At the ML-r2SCAN+rVV10 with HSE06 band edges level, an AlAs(100) [F$\bar{4}$3m]/GeSe(100) [Pnma] stack shows a valence band offset of the film with respect to the substrate of -0.1 eV.
At the ML-r2SCAN+rVV10 with HSE06 band edges level, Pm-3m CsPbBr3(100) on R-3m LiRhO2(10-14) shows a valence band offset of the film with respect to the substrate of 0.6 eV.